Approximate values: calculated results with some random noise added.

Result for the InAs/GaSb(001) heterojunction with an interfacial Cd_Ga defect (incorporated dose: 1.33x10^14 at/cm2), approximate HSE06 level, segregation energy from bulk GaSb: 0.0 eV.
Note on Mg in place of Ga or In at the interface of In0.5Ga0.5P on GaAs(001) (0.78×10¹⁴ per cm²): segregation energy from bulk GaAs with approximate r2SCAN is -0.21 eV.
Question: For an interfacial As_Ge or As_Si defect in the Si0.75Ge0.25/Si(110) heterostructure (incorporated dose: 0.6x10^14 at/cm2) (remark: the alloy is an ordered stand-in), what is the segregation energy from bulk Si0.75Ge0.25 in approximate r2SCAN? Answer: 0.06 eV.
Modelling In incorporated on Al or Ga sites at the Al0.25Ga0.75N/GaN(0001) heterojunction interface (incorporated dose: 0.71x10^14 at/cm2) with approximate r2SCAN, one finds that the segregation energy from bulk Al0.25Ga0.75N is 0.00 eV.
